Estimates, from a fitted model

Table. ML-estimated energy gap [electron volts].
Ca₂O₆P₂ 6.6
Cr5AgSe8 0.74
Ni0.05Mg0.95O 5.8
Gd₃.₈₄Sm₀.₁₆GaSbS₉ 2.3
ZrS₁.₂₅Se₀.₇₅ 1.5
TiCo₀.₁₇Ni₀.₈₃O₃ 2.4
SnSe0.8S0.2 0.9
Ba4Nb4CuO15 2.7